Estimated by a model fitted to DFT

At the ML-predicted hybrid DFT (HSE06) level, the complex formed by Si on the Hf site and Sc on the Hf site (SiHf–ScHf) in polar orthorhombic hafnium oxide (Pca21, No. 29) shows a binding energy E_b ((Sc_Hf-Si_Hf)^{2-} from Sc_Hf^{-} + Si_Hf^{-}, positive = bound) of 0.06 eV.